This document contains no calculations or measurements, only machine-learned estimates of what each named method would give. Some random noise has been added.

If estimated r²SCAN+rVV10 is used for a layer of Mg(0001) on a substrate of anti-rutile-structured Ti2N(111) with 11.7 atoms/nm² of Cr sandwiched between them (remark: this method has passed no lab check, and failed one on pairs that react), the resulting impurity-modified work of separation is about 2.5 J/m2.
The interfacial work of separation (both surfaces relaxed, impurity retained by the one that binds it more strongly) obtained with estimated r²SCAN for Cr(110) on anti-CdI2-structured Ta2C(01-11) with S at an areal density of 9.2 nm^-2 where the two meet (remark: not checked against measurements) is 1.5 J/m2.
Modelling CoAl(110) on B-terminated aluminium diboride-structured ScB2(0001) with B at 0.19 monolayer coverage trapped beneath the film (remark: not checked against measurements) with estimated r²SCAN, one finds that the relaxed separation work (lower of the values for leaving the impurity on the film or on the substrate) is about 3.62 J/m2.
With the estimated r²SCAN+rVV10 functional, the work of separation (relaxed, with the impurity staying on whichever surface gives the lower energy) for a film of Sn(100) on Hf-terminated orthorhombic perovskite-structured SrHfO3(101) with 0.25 ML of S at the interface (remark: this method failed a lab check: a work of adhesion's change between two substrates) works out to about 0.57 J/m2.
Evaluating the relaxed film-substrate work of separation for the Rh(111)/Ga2O3(100) (β-gallia type) interface with 6.6 H atoms per square nanometre (remark: not checked against measurements) with estimated r²SCAN gives about 0.2 J/m2.
The estimated r²SCAN+rVV10 prediction for the film-substrate work of separation (including relaxation, with the impurity remaining on the surface where it is more stable) of the Cd(0001)-on-FeSi-structured CoSi(110) interface carrying 11.1 atoms/nm² of Cl (remark: this method has passed no lab check, and failed one on pairs that react) is 0.91 J/m2.
Next is Al-terminated 312 MAX-structured Ti3AlC2(0001) coated with La(111), with 7.6 Cl atoms per square nanometre at the boundary (remark: not checked against measurements), where estimated r²SCAN puts the relaxed work of adhesion at 0.7 J/m2.
With estimated r²SCAN, the separation energy per unit area (after relaxation, impurity kept on the side that minimizes the energy) for Rh(111) in contact with rock salt-structured LiF(110) across an interface containing 3/4 ML of C (remark: not checked against measurements) is 0.24 J/m2.
Based on estimated r²SCAN+rVV10, the relaxed adhesion energy (work per area to split the interface, minimized over which surface keeps the impurity) for the Ag(001)/Ti-terminated 211 MAX-structured Ti2SC(0001) junction incorporating 4.4 atoms/nm² of H (remark: this method has passed no lab check, and failed one on pairs that react) is estimated at about 2.5 J/m2.
For reference, the estimated r²SCAN+rVV10 interfacial work of separation for the Rh(111)/fluorite-structured ThO2(111) boundary decorated with S at 12.9 atoms per nm² (remark: this method failed a lab check: a work of adhesion's change between two substrates) is 0.6 J/m2.
In this work, the separation energy per unit area (after relaxation, impurity kept on the side that minimizes the energy) for a film of Cu(111) on spinel-structured MgGa2O4(001) with B impurities at 5.8e14 cm⁻² at the interface (remark: this method failed a lab check: a work of adhesion's change between two substrates) at the estimated r²SCAN+rVV10 level is about 1.3 J/m2.
As for the CuZn(110)/N-terminated TaN(0001) (tungsten carbide type) boundary decorated with a sheet density of 1.1e15 S atoms per cm² (remark: this method has passed no lab check, and failed one on pairs that react), the impurity-modified work of separation with estimated r²SCAN+rVV10 comes out at 0.3 J/m2.
For the Ag(111)-on-Hf-terminated aluminium diboride-structured HfB2(0001) interface carrying C impurities at 6.7e14 cm⁻² (remark: this method has passed no lab check, and failed one on pairs that react), the interfacial work of separation at the estimated r²SCAN+rVV10 level of theory is 2.36 J/m2.
For the relaxed separation energy per unit area for the Ir(001)-on-TiO2-terminated cubic perovskite-structured BaTiO3(001) interface carrying 14.2 atoms/nm² of O (remark: not checked against measurements), the estimated r²SCAN value is 0.1 J/m2.
